Estimated by a model fitted to DFT

ML-estimated HSE06 run on cubic BN, Cl on N's site next to interstitial Mn (remark: shallow levels aren't counted) finished: transition level above valence band (+3/+2) = 2.27 eV
surrogate HSE06 run on monoclinic HfO2, Ta_Hf-C_i pair (remark: shallow levels aren't counted) finished: -2/-3 charge-state transition energy above the VBM = 5.41 eV
ML-estimated HSE06 run on 4H-SiC [P63mc], substitutional As on the Si site with one Sn atom in place of a host C atom as its nearest neighbour (remark: shallow levels aren't counted) finished: transition level below conduction band (+2/+1) = 2.96 eV
ML-HSE06 run on α-Al2O3, W on Al's site next to interstitial H (remark: shallow levels aren't counted) finished: charge transition level (-1/-2) below the conduction band minimum = 0.98 eV
estimated r2SCAN run on Si [Fd-3m], 0 state of interstitially diffusing Bi, diamond-cubic finished: migration enthalpy = 1.33 eV
ML-HSE06 run on wurtzite GaN, single Li interstitial as a nearest neighbour of the Ga vacancy finished: binding energy for v_Ga(-3) + Li_i(+1) → v_Ga–Li_i(-2) = 3.37 eV
ML-estimated HSE06 run on monoclinic ZrO2, vacancy of O next to interstitial C (remark: shallow levels aren't counted) finished: transition level above valence band (+4/+2) = 2.35 eV
ML-estimated HSE06 run on wurtzite AlN, complex of substitutional Ti on the Al site and interstitial O at nearest-neighbour separation (remark: shallow levels aren't counted) finished: E(+1/-1) − E_VBM = 2.35 eV
estimated HSE06 run on beta-Ga2O3, In_Ga-Te_O complex finished: binding energy for all-neutral constituents = -0.04 eV
estimated HSE06 run on zinc-blende GaAs, complex of Y at a Ga site and a Cl_i interstitial finished: fixed-charge binding energy (q = +1) = 0.38 eV
ML-HSE06 run on B4 ZnO, Cu atom at an interstitial site beside Al substituting for Zn finished: binding energy (positive if they attract) (Fermi level at mid-gap) = -0.55 eV
ML-HSE06 run on crystalline InGaZnO4, with Ga and Zn ordered in rows, P atom occupying an O site beside Ca on the Ga site finished: charge-conserving binding energy for Ca_Ga(-1) + P_O(0) → Ca_Ga–P_O(-1) = -0.06 eV